# ML estimates for possibly hypothetical materials (not first-principles results)

[ML-r²SCAN] NdCsO2 in P63/mmc, at 300 K: isotopically pure lattice thermal conductivity = 5.4 W/(m K)